Surrogate-model predictions

θ-Al2O3, P_Al-V_O complex / estimated HSE06 (remark: shallow levels aren't counted) / energy of the +2/0 transition below the conduction band bottom: 2.33 eV
rock-salt MgO, Ni_i interstitial beside chlorine at an oxygen site / ML-HSE06 / binding energy at E_F = the valence band's top: -1.26 eV
beta-Si3N4, Al on Si's site next to As on Si's site / surrogate HSE06 (remark: shallow levels aren't counted) / energy of the -2/-4 transition above the valence band top: 5.72 eV
monoclinic HfO2, Li_i interstitial beside Re in place of one Hf atom / surrogate HSE06 / energy gain upon Re_Hf(-2) + Li_i(0) → Re_Hf–Li_i(-2): 1.16 eV
SiC (space group F-43m), Zn_Si bound to a nearest-neighbour Si vacancy in charge state 0, 3C / ML-predicted r2SCAN / migration barrier: 4.92 eV
C (space group Fd-3m), nearest-neighbor pair of an O_C substitution and chlorine substituting for carbon / estimated HSE06 / binding energy of the +1 complex: 6.03 eV
zircon-type HfSiO4, Na_Si-Sc_Hf pair / ML-predicted HSE06 (remark: shallow levels aren't counted) / transition level for -3/-4 relative to the VBM: 3.18 eV
α-quartz SiO2 (space group P3221), interstitial O next to interstitial vanadium (V, which isn't a vacancy) / surrogate HSE06 (remark: shallow levels aren't counted) / transition level above valence band (+1/0): 3.99 eV